Rough figures, taken from calculations and perturbed at random

When the Sc(Hf)-Sn(Hf) complex in monoclinic HfO2 (space group P21/c, #14) is calculated with approximate HSE06 hybrid DFT, the transition level above valence band (0/-1) is 0.81 eV.
We ran approximate HSE06 hybrid DFT on a H(i) center in zinc blende ZnS (space group F-43m, #216) and found that its transition level above valence band (+1/-1) is 2.37 eV.